A fitted model's guesses (not first-principles results)

Formula; Symmetry; Theory; Remark; Result
amorphous W19Co43B31Nb7; -; ML-r2SCAN; "a learned potential made the glass; the modulus is about 15% above a fully relaxed glass's"; elastic modulus (E) 238 GPa
orthorhombic TiIr(210) surface; Pmma; ML-r2SCAN; -; E_surf 2.10 J m⁻²
Al0.4375Ga0.5625Sb/InAs0.6875P0.3125 heterostructure on InAs(001); -; ML-HSE06 + spin-orbit coupling; this method failed a lab check; valence band offset E_v(Al0.4375Ga0.5625Sb) − E_v(InAs0.6875P0.3125) 0.52 eV
Pd(111)/Li3PO4(110); -; ML-r²SCAN+rVV10 with HSE06 band edges; -; n-type Schottky barrier 5.18 eV
triclinic Zn16In8O31Se; P1; ML-r²SCANh; -; formation energy from the elements -1.61 eV/atom
PdSn4 on AlN(000-1); -; ML-r2SCAN; -; energy per unit interface area 1.75 J m⁻²
YIn on CdS(10-10); -; ML-r²SCAN with HSE06 band edges; this method failed a lab check; n-type Schottky barrier -0.18 eV
Pr4RuAg; F-43m; ML-r2SCAN; 4f levels left out; estimated electronic band gap 0.00 eV